# Properties predicted by machine learning for possibly hypothetical materials (not calculations)

At the ML-r2SCAN+rVV10 level, In(101) on GeO2(0001) (quartz structure) (remark: this method failed a lab check) shows a contact angle of 112 degrees.
According to ML-r2SCAN, monoclinic CuCa5O6 (C2/m) (300 K) has a frequency below which heat is carried (50%) of 73.9 cm-1.
At the ML-r2SCAN shifted to the HSE06 gap level, orthorhombic BaLaBiSe4 (Imma) shows a refractive index at 589 nm of 2.97.
According to ML-r2SCAN+rVV10, trigonal GdTi2Ag7GeO12 (P312) has a net moment of 0.232 μB per atom.